Learned estimates of DFT results for real and hypothetical materials (not calculations):

Task: estimate the ML-r²SCAN+rVV10 result for AgNaPuF6 [P-31c].
Answer: valence-band hole effective mass 12.0 mₑ

Q: What does ML-r²SCAN+rVV10 give for non-crystalline Sr$_{0.87}$Y$_{0.13}$O$_{0.58}$N$_{0.32}$ (remark: a learned potential made the glass)?
A: The material density is 4.29 g/cm3.

Q: What does ML-r²SCAN+rVV10 give for amorphous Zr30W30Ti22La18 oxide (remark: a learned potential made the glass)?
A: The material density is 5.69 g/cm3.

Q: What does ML-r²SCAN+rVV10 give for two-layer Cd$_3$In$_2$S$_6$ (remark: this method failed a lab check)?
A: The work of separation is 0.435 J m⁻².